Learned estimates of DFT results for known or invented materials:

ML-HSE06 hybrid DFT run on NaPrCoMoO6 (P21) finished: electronic dielectric constant = 4.8
ML-HSE06 hybrid DFT run on Ti3Ge7TcSiF32 (No. 8) finished: estimated bandgap energy = 3.2 eV
ML-r2SCAN with HSE06's shift run on amorphous Si98Al2 oxynitride with 18% N (remark: a learned potential made the glass; this method failed a lab check) finished: estimated optical band gap (Tauc) = 6.0 eV
ML-r2SCAN+rVV10 with HSE06 band edges run on P-62m SrAs(10-10) on P41212 SiO2(001) finished: VBO (SrAs − SiO2) = 4.7 eV
ML-r2SCAN+rVV10 with HSE06 band edges run on ordered Cd0.5Zn0.5Se (No. 8), O substituting for Se (remark: further charges may be stable) finished: transition level ε(1-/0) measured from the VBM = 2.2 eV
ML-r2SCAN meta-GGA run on YPdBC (No. 129) finished: bulk elastic modulus = 161 GPa
ML-r2SCAN meta-GGA run on amorphous SiO2–HfO2 dielectric stack incorporating a layer of Cs–Po–O with cation fractions of 50% Cs and 50% Po (remark: a learned potential made the glass; this method failed a lab check; the HfO2 is largely crystalline) finished: gate threshold voltage shift = -1.61 V
ML-r2SCAN meta-GGA run on InGaP2 (110) contacted by Mo3Si finished: areal energy density of the interface = 1.3 J/m2
ML-r2SCAN meta-GGA run on LiMg5CdInS8 (No. 2) finished: electron effective mass = 0.4 m_e
ML-r2SCAN+U run on Rb4K2Fe2O5 (No. 12), at 300 kelvin finished: isotopically pure lattice thermal conductivity = 0.8 W/(m·K)
ML-r2SCAN meta-GGA run on Y2MnGaC (No. 123) finished: heat of formation = -0.5 eV atom⁻¹
ML-r2SCAN meta-GGA run on amorphous SiO2–HfO2 dielectric stack incorporating a layer of Tb–Tm–O with cation fractions of 50% Tb and 50% Tm (remark: a learned potential made the glass; this method failed a lab check; the HfO2 is largely crystalline) finished: gate threshold voltage shift = -0.33 V